Note: every value here is a machine-learned estimate of the named method's result; none was calculated or measured. Some random noise has been added.

For an interstitial platinum atom at an interface site in the Au/Si (110) stack (remark: an idealized interface), the energy of segregation (dopant at the optimal interface site minus dopant in the semiconductor) at the surrogate r²SCAN level of theory is -1.2 eV.
In the case of gallium occupying one Si site where LaGa2 (relaxed from COD 8101139) meets Si (100) (remark: an idealized interface), the minimum segregation energy (interface minus semiconductor interior, at the most favourable site) from surrogate r²SCAN is about -0.94 eV.
Checked the surrogate r²SCAN interface segregation energy (lowest-energy interface site minus semiconductor bulk site) for a single copper interstitial where NbGe2 meets Si (100) (remark: an idealized interface) and got -1.8 eV.
The surrogate r²SCAN number for the minimum segregation energy (interface minus semiconductor interior, at the most favourable site) of an extra gold atom between lattice sites located at the Si (110)/Cr3Si boundary (remark: an idealized interface) is -1.8 eV.
[surrogate r²SCAN] The interface segregation energy (referenced to the dopant inside the semiconductor, negative if the best interface site attracts it) for substitutional tellurium on the Ge site where Na meets Ge (111) (remark: an idealized interface) is -3.4 eV.
Note that the surrogate r²SCAN interfacial segregation energy (energy at the preferred interface site, taking the semiconductor interior as zero) for arsenic at a site normally held by Si at the interface that SiGe (110) forms with Ca (remark: an idealized interface) is -0.99 eV.
For ErSi on Si (110) with interstitial zirconium at the interface (remark: an idealized interface), we find the surrogate r²SCAN dopant segregation energy to be -1.1 eV.
Surrogate r²SCAN | the ruthenium interstitial located at the Ge (110)/IrGe boundary (remark: an idealized interface) | bulk-to-interface segregation energy | -2.1 eV
Property: minimum segregation energy (interface minus semiconductor interior, at the most favourable site); system: beryllium at a site normally held by Si placed at the Sn-on-Si (110) interface (remark: an idealized interface); surrogate r²SCAN value: about -1.1 eV.
The short answer is that the surrogate r²SCAN interfacial dopant segregation energy for the S_Si substitutional defect at the interface that Si (100) forms with Pd (remark: an idealized interface) is -2.29 eV.
In the case of the silver interstitial at an interface site in the Tm (hcp)/SiGe (100) stack (remark: an idealized interface), the interface segregation energy (referenced to the dopant inside the semiconductor, negative if the best interface site attracts it) from surrogate r²SCAN is -2.7 eV.
In the case of the hafnium interstitial placed at the Pt2Ge-on-Si (100) interface (remark: an idealized interface), the minimum segregation energy (interface minus semiconductor interior, at the most favourable site) from surrogate r²SCAN is -3.1 eV.
